compound & symmetry & functional & ionic permittivity \\
\hline
Ga5Gd11O24 & C2 & ML-r2SCAN and HSE06 & 10.3 \\
calcium monoselenide (CaSe) & Pmmn & ML-r2SCAN and r2SCAN+rVV10 & 6.0 \\
ordered Sn0.25Ge0.5Si0.25 & I-42d & ML-r2SCAN & 0.236 \\
V9Mn3Mg3As2O33 & P2_13 & ML-r2SCAN+U and HSE06 & 5.9 \\
PbFe3(PO4)(SO4)(OH)6 & R3m & ML-r2SCAN+U and HSE06 & 15.2 \\
Ba2Sb2O7 & Imma & ML-r2SCAN & 11.0 \\
Sn2PtPdTa2 & I-42d & ML-r2SCAN & 5.4 \\
LiNaK2Cs2Sb2 & R3m & ML-r2SCAN & 5.4 \\
Li2Ba3S4 & C2/m & ML-r2SCAN and r2SCAN+rVV10 & 7.9 \\
Ba3CaGe4Te16Au8 & P-1 & ML-r2SCAN and r2SCAN+rVV10 & 6.2 \\
NbVF6 & Fm-3m & ML-r2SCAN+U and HSE06 & 2.38 \\
Ge3TeS2 & P3m1 & ML-r2SCAN and r2SCAN+rVV10 & 75 \\
potassium bromate (KBrO3) & R3c & ML-r2SCAN & 3.28 \\
Ca3Ge3Te4O2 & P3m1 & ML-r2SCAN and r2SCAN+rVV10 & 39.5 \\
HfTi2Pb2O9 & Pnnm & ML-r2SCAN & 53 \\
FeSr4SbO8 & C2/m & ML-r2SCAN+U and HSE06 & 16.8 \\
SrNiCr2O8 & I-42d & ML-r2SCAN+U and HSE06 & 5.3 \\
NiInScF6 & P312 & ML-r2SCAN+U and HSE06 & 9.4 \\
NbGaBa2O6 & Fm-3m & ML-r2SCAN & 26.7 \\
PaCrPdO6 & P-31c & ML-r2SCAN+U and PBEsol+U & 12.1 \\
Sr4SbAsO & I4mm & ML-r2SCAN and r2SCAN+rVV10 & 11.5 \\
ZnGdKSe3 & Cmcm & ML-r2SCAN & 6.2 \\
germanium(II) oxide (GeO) & Pnma & ML-r2SCAN and r2SCAN+rVV10 & 7.1 \\
Nd2Fe2Sn2S7 & P1 & ML-r2SCAN and PBEsol+U & 18.5 \\